Surrogate-model predictions.

K2ReCl6 (#225) (absolute temperature 300 K) was studied in ML-r2SCAN+rVV10, where its heat-carrier mean free path (median) equals 5.4 nm.
LiN3·H2O (#193) (absolute temperature 300 K) was studied in ML-DFT-r2SCAN, where its heat-carrier mean free path (median) equals 6.3 nm.
Within ML-DFT-r2SCAN, Cu6TeAs2SeO6 (#166) (absolute temperature 300 K) is found to have a heat-carrier mean free path (median) of 7.1 nm.
Li3AcBi2S6O24 (Cc) (at 300 K) was studied in ML-DFT-r2SCAN, where its heat-carrier mean free path (median) equals 11.6 nm.